{"compound": "amorphous W54In22Te18Zn6 oxide", "method": "ML-r2SCAN+rVV10", "remark": "a learned potential made the glass", "gravimetric density [g/cm^3]": 5.95}